Output of a DFT surrogate for possibly hypothetical materials (not simulated directly).

With ML-r2SCAN, we obtain for GaSiGeCN5 (space group P2_1/c) a bulk modulus K of 92 GPa.
Calculations on MgTi3Cu8Au12 (space group Fddd) with ML-r2SCAN yield a bulk modulus K of 152 GPa.
Calculations on VAuBiO6 (space group P-31c) with ML-r²SCAN+U yield a bulk modulus K of 144 GPa.
Calculations on In3Ag2Al4 (space group C2/m) with ML-r2SCAN yield a bulk modulus K of 67 GPa.